None of the values below was calculated or measured; each is a machine-learned estimate of what the named method would yield. Some random noise has been added.

The relaxed adhesion energy (work per area to split the interface, minimized over which surface keeps the impurity) obtained with ML-r2SCAN for X1 oxyorthosilicate-type La2SiO5(-101) covered first with F at a coverage of 1.14 ML and then with In(101) (remark: not checked against measurements) is 0.9 J/m2.
With the ML-r2SCAN functional, the interfacial work of separation (both surfaces relaxed, impurity retained by the one that binds it more strongly) for Ni(001)/rock salt-type TiN(001) with 0.77 ML of B between film and substrate (remark: not checked against measurements) works out to 2.30 J/m².
For a defect pair in C (Fd-3m) with one Br atom in place of a host C atom next to H on the C sublattice, we find the ML-HSE06 neutral-state binding energy to be about 9.4 eV.
With the ML-r2SCAN functional, the energy of segregation (dopant at the optimal interface site minus dopant in the semiconductor) for a single Au interstitial where amorphous Hf0.7Ga0.3O1.85 meets SiGe3(001) (remark: an idealized interface; a learned potential made the glass) works out to about -1.17 eV.
Next is the Al3Sc(111)-on-Ta2C(01-11) (anti-CdI2 structure) interface carrying Al at 0.17 monolayer coverage (remark: this method has passed no lab check, and failed one on pairs that react), where ML-r2SCAN+rVV10 puts the impurity-modified work of separation at about 2.50 J/m2.
Going by ML-HSE06, the neutral-pair binding energy (positive when the pair is more stable than its separate neutral parts) for a complex of Cl occupying one O site and a single Hf interstitial at nearest-neighbour separation in quartz-type GeO2 should be about -0.4 eV.
Our ML-r2SCAN estimate of the best-site segregation energy for P at a site normally held by Si at the junction of amorphous TiO2 and Si(001) (remark: an idealized interface; a learned potential made the glass) is -0.6 eV.
Applied to the interface between TiAl(101) and polar orthorhombic hafnia-type ZrO2(210) containing Si at 11.2 atoms per nm² (remark: not checked against measurements), ML-r2SCAN gives the relaxed interfacial work of separation as 0.91 J/m².
